glassy SnO2-SiO2 (40 mol% SiO2, balance SnO2)
functional: ML-r²SCAN
remark: a learned potential made the glass
ε(0): 9.5

glassy HfO2-B2O3-TiO2 (molar ratio 56.4:28.2:15.4)
functional: ML-r²SCAN
remark: a learned potential made the glass
ε(0): 12.1

amorphous Y64Zr18Si18 oxide
functional: ML-r²SCAN
remark: a learned potential made the glass
ε(0): 16.8

glassy Se74Ge17As9
functional: ML-r²SCAN
remark: a learned potential made the glass
ε(0): 8.3

amorphous Hf65B22Si13 oxynitride with 40% N
functional: ML-r²SCAN
remark: a learned potential made the glass
ε(0): 16.9

amorphous Sr46Nb32Al22 oxide
functional: ML-r²SCAN
remark: a learned potential made the glass
ε(0): 13.3

amorphous Si67Cr18Na15 oxide
functional: ML-r²SCAN
remark: a learned potential made the glass
ε(0): 5.54

glassy In0.56Zn0.22Ga0.22O1.39
functional: ML-r²SCAN
remark: a learned potential made the glass
ε(0): 14.7